Compound & Space group & System & Functional & Result \\
\hline
(112̄0)-oriented hexagonal Mg₂ZrZn₆ surface & P6/mmm & - & an ML model of the study of adsorption in HSE06+D4 (starting from r²SCAN's structures) & energy of adsorption of oxygen from D4-corrected HSE06 -1.74 eV \\
(103)-oriented orthorhombic MnCu₂Ge₅ surface & Immm & - & ML-RPBE & ΔE_Cl (RPBE) -0.68 eV \\
(221)-oriented tetragonal LiPr₂Fe₂ surface & P4/mbm & - & ML-RPBE & RPBE Ead(CO) -1.91 eV \\
(331)-oriented cubic Ba₂FeNbO₆ surface & Fm3̄m & - & ML-RPBE & RPBE Ead(CO) -0.25 eV \\
(131)-oriented orthorhombic MnTa₅ surface & Cmmm & - & an ML model of the study of adsorption in HSE06+D4 (starting from r²SCAN's structures) & CO adsorption energy (HSE06+D4) -3.08 eV \\
(301)-oriented tetragonal NbFe₄Si₂ surface & P4₂/mnm & - & an ML model of the study of adsorption in HSE06 (starting from r²SCAN's structures) & HSE06 adsorption energy of H -0.92 eV \\
(1̄11)-oriented triclinic LiAg₅In₄ surface & P1̄ & - & ML-r²SCAN & E_ads(N) from r2SCAN 1.13 eV \\
(001)-oriented orthorhombic VNiZn₂ surface & Pmmn & - & an ML model of the study of adsorption in HSE06 (starting from r²SCAN's structures) & CO adsorption energy (HSE06) -1.16 eV \\
(100)-oriented cubic ordered Zn₀.₂₅Cd₀.₇₅Se surface & P4̄3m & - & ML-RPBE & ΔE_H (RPBE) 1.24 eV \\
NiRhSn2 & Pmc21 & (110) surface & an ML model of the study of adsorption in HSE06 (starting from r²SCAN's structures) & CO adsorption energy (HSE06) -1.62 eV \\
(011)-oriented orthorhombic Ba₂Pd₅Ga₄ surface & Fmmm & - & an ML model of the study of adsorption in HSE06+D4 (starting from r²SCAN's structures) & energy of adsorption of hydrogen from D4-corrected HSE06 -0.53 eV \\
(101̄0)-oriented hexagonal Tm₅Ge₃C surface & P6₃/mcm & - & ML-r²SCAN & E_ads(H) from r2SCAN -0.92 eV \\
(100)-oriented cubic LaAl₇ surface & Fm3̄m & - & an ML model of the study of adsorption in HSE06+D4 (starting from r²SCAN's structures) & energy of adsorption of oxygen from D4-corrected HSE06 -1.91 eV \\
(121)-oriented orthorhombic Ba₂Pt₃Si₅ surface & Ibam & - & an ML model of the study of adsorption in HSE06+D4 (starting from r²SCAN's structures) & energy of adsorption of hydrogen from D4-corrected HSE06 -0.53 eV \\
DyScGa2 & C2/m & (101) surface & ML-RPBE & ΔE_S (RPBE) -2.63 eV \\
(101̄)-oriented monoclinic Pd₇Sn₃ surface & C2/m & - & an ML model of the study of adsorption in HSE06 (starting from r²SCAN's structures) & HSE06 adsorption energy of O 1.57 eV \\